Neural-network predictions for real and hypothetical materials:

crystal; symmetry; functional; result
Ca3YMn4O12; Pm; ML-r2SCAN+rVV10; magnitude of the spin polarization at the Fermi level 97.6 %
orthorhombic VMn6Ge6; Immm; ML-r²SCAN; ρλ product along the least favorable axis 39.1 ×10⁻¹⁶ Ω m²
SrY5; Cm; ML-r²SCAN; mass-specific isochoric heat capacity at 298 K 0.279 kJ/(kg K)
orthorhombic SrTi2SnO6; Amm2; ML-r²SCAN; magnitude of d_h 26.01 pC/N